Estimated by a model fitted to DFT

1. P-6m2 MoC(10-11) on F-43m BeS(110): ML-predicted r²SCAN+rVV10 (remark: this method failed a lab check: work of separation) work of separation 1.3 J/m²
2. Ba$_{2}$ZnAs$_{2}$(010)/Sr$_{4}$As$_{2}$O(001): ML-predicted r²SCAN+rVV10 work of separation 1.1 J/m²
3. Ca(111) on OsB2(110) (ruthenium diboride structure): ML-predicted r²SCAN+rVV10 (remark: this method has passed no lab check, and failed one on pairs that react) work of separation 2.7 J/m²
4. PtP$_{2}$(100)/KTaO$_{3}$(100): ML-predicted r²SCAN+rVV10 work of separation 0.5 J/m²
5. Nb$_{2}$AlC(0001)/TlI(111): ML-predicted r²SCAN+rVV10 (remark: this method failed a lab check: work of separation) work of separation 1.3 J/m²
6. AuSn$_{4}$(001)/YOF(0001): ML-predicted r²SCAN+rVV10 (remark: this method failed a lab check: work of separation) work of separation 0.2 J/m²
7. Al(100)/Cu$_{2}$HgSiS$_{4}$(110): ML-predicted r²SCAN+rVV10 (remark: this method failed a lab check: work of separation) work of separation 0.9 J/m²
8. Pm-3m CsCl(110) on F-43m AlAs(110): ML-predicted r²SCAN+rVV10 work of separation 0.4 J/m²
9. RuAl(110)–ZnF$_{2}$(100) (rutile type) interface: ML-predicted r²SCAN+rVV10 (remark: this method has passed no lab check, and failed one on pairs that react) work of separation 0.9 J/m²
10. CoSi(110)/Ho(10$\bar{1}$1): ML-predicted r²SCAN+rVV10 work of separation 3.4 J/m²
11. Sr$_{2}$ZnN$_{2}$(001)/Rb$_{2}$HgO$_{2}$(101): ML-predicted r²SCAN+rVV10 work of separation 0.6 J/m²
12. TmOI(001)/HfSiO$_{4}$(101): ML-predicted r²SCAN+rVV10 work of separation 0.4 J/m²
13. Pb(111)/cubic C(110): ML-predicted r²SCAN+rVV10 (remark: this method failed a lab check: work of separation) work of separation 2.3 J/m²
14. TiTc(100)/Ta$_{2}$B(211): ML-predicted r²SCAN+rVV10 work of separation 5.4 J/m²
15. ZrTe$_{3}$(001)/KZnF$_{3}$(110): ML-predicted r²SCAN+rVV10 (remark: this method failed a lab check: work of separation) work of separation 0.3 J/m²
16. CsF(100)/RuTe$_{2}$(100): ML-predicted r²SCAN+rVV10 work of separation 0.2 J/m²